Machine-learning estimates, not calculations

According to estimated DFT-r2SCAN, I migration by the vacancy mechanism in SiC (space group F-43m) (3C, on Si's site, paired with a vacancy of Si, charge +1) has a migration barrier of 5.33 eV.